(100) In2AuCuSe4 surface in I-42m | ML-r2SCAN+rVV10 | E_vac − EF 5.02 eV
(0001) SnNbTiHfB5 surface in P-6m2 | ML-r2SCAN | E_vac − EF 4.96 eV